According to ML-HSE06, Y(SeO$_{3}$)F (space group P2$_{1}$/m, #11) has an estimated E$_{g}$ (direct) of 5.66 eV.
According to ML-r2SCAN, HgBeSe$_{2}$ (space group Pmc2$_{1}$, #26) has an estimated E$_{g}$ (direct) of 1.11 eV.
At the ML-r²SCAN+rVV10 level, SnIrSe$_{2}$Br (space group P2$_{1}$/m, #11) shows an estimated E$_{g}$ (direct) of 0.88 eV.
According to ML-r²SCAN+rVV10, Rb2Cd3Hg2S2O4 (space group Ibam) has an estimated E$_{g}$ (direct) of 1.55 eV.
According to ML-r2SCAN, Ba$_{2}$MoO$_{5}$ (space group C2/c, #15) has an estimated E$_{g}$ (direct) of 2.53 eV.
According to ML-r2SCAN, RbAgPbO$_{3}$ (space group P2$_{1}$/m, #11) has an estimated E$_{g}$ (direct) of 0.91 eV.
At the ML-r2SCAN level, Cu$_{2}$ZnGeSe$_{2}$S$_{2}$ (space group C2, #5) shows an estimated E$_{g}$ (direct) of 0.53 eV.
At the ML-r²SCAN+rVV10 level, AgInGeTe$_{4}$ (space group I$\bar{4}$, #82) shows an estimated E$_{g}$ (direct) of 1.11 eV.
At the ML-r2SCAN level, AgYHfO$_{4}$ (space group Pmc2$_{1}$, #26) shows an estimated E$_{g}$ (direct) of 2.84 eV.
According to ML-r²SCANh, Ga$_{4}$SnO$_{8}$ (space group C2/m, #12) has an estimated E$_{g}$ (direct) of 3.97 eV.
According to ML-r2SCAN, K$_{5}$Eu$_{2}$Ti$_{4}$O$_{13}$F (space group P2$_{1}$/m, #11) has an estimated E$_{g}$ (direct) of 0.52 eV.
According to ML-PBEsol, AgTiVO$_{5}$ (space group Pmn2$_{1}$, #31) has an estimated E$_{g}$ (direct) of 1.50 eV.
According to ML-r²SCAN+U, Rb$_{2}$Li$_{5}$TlCo$_{6}$W$_{4}$O$_{22}$ (space group P3, #143) has an estimated E$_{g}$ (direct) of 2.62 eV.
At the ML-r²SCAN+U level, ZnRh2Ge2O8 (space group Imm2) shows an estimated E$_{g}$ (direct) of 1.52 eV.
At the ML-HSE06 level, LaLuCu$_{2}$W$_{4}$Se$_{16}$ (space group P1, #1) shows an estimated E$_{g}$ (direct) of 1.70 eV.
At the ML-HSE06 level, InGaO$_{2}$ (space group Pbca, #61) shows an estimated E$_{g}$ (direct) of 1.38 eV.
According to ML-HSE06, SrIn2P2 (space group C222) has an estimated E$_{g}$ (direct) of 1.17 eV.
At the ML-r2SCAN level, YO(OH) (space group Pnma, #62) shows an estimated E$_{g}$ (direct) of 5.16 eV.
At the ML-r2SCAN level, Cs$_{9}$AmPa$_{2}$F$_{24}$ (space group P$\bar{4}$m2, #115) shows an estimated E$_{g}$ (direct) of 0.83 eV.
According to ML-r²SCAN+rVV10, Cu$_{2}$SnSiSeS$_{3}$ (space group Cm, #8) has an estimated E$_{g}$ (direct) of 1.10 eV.
At the ML-r²SCANh level, Cs$_{2}$SnMnCl$_{6}$ (space group I4/mmm, #139) shows an estimated E$_{g}$ (direct) of 3.12 eV.
At the ML-HSE06 level, SrGdTiVO$_{6}$ (space group P2$_{1}$, #4) shows an estimated E$_{g}$ (direct) of 2.22 eV.
According to ML-r²SCAN+U, Ba$_{4}$V$_{2}$O$_{9}$ (space group Ibam, #72) has an estimated E$_{g}$ (direct) of 3.20 eV.
At the ML-HSE06 level, Sr$_{2}$HgSbP (space group Cmc2$_{1}$, #36) shows an estimated E$_{g}$ (direct) of 0.55 eV.
At the ML-HSE06 level, Rb$_{3}$Ce$_{2}$PuS$_{6}$ (space group C2/m, #12) shows an estimated E$_{g}$ (direct) of 2.74 eV.
According to ML-HSE06, CdTb$_{2}$Te$_{2}$S$_{2}$ (space group R$\bar{3}$m, #166) (remark: 4f levels left out) has an estimated E$_{g}$ (direct) of 2.48 eV.
According to ML-r²SCAN+rVV10, RuO(NO$_{3}$)$_{2}$ (space group P$\bar{3}$, #147) has an estimated E$_{g}$ (direct) of 0.68 eV.
According to ML-HSE06, Ba$_{9}$Hg$_{2}$Te$_{9}$ (space group I4/mmm, #139) has an estimated E$_{g}$ (direct) of 1.76 eV.
According to ML-HSE06, KLiAgAlSnS$_{5}$ (space group P222$_{1}$, #17) has an estimated E$_{g}$ (direct) of 2.62 eV.
At the ML-HSE06 level, monoclinic rubidium lead cerium sulfide (Rb2PbCe2S6) (space group C2/m) shows an estimated E$_{g}$ (direct) of 1.99 eV.
According to ML-HSE06, K2MnSnTe4 (space group Pmn21) has an estimated E$_{g}$ (direct) of 1.65 eV.
According to ML-r²SCAN+rVV10, rhombohedral C18H24TlN14Se6 (space group R-3, No. 148) has an estimated E$_{g}$ (direct) of 1.55 eV.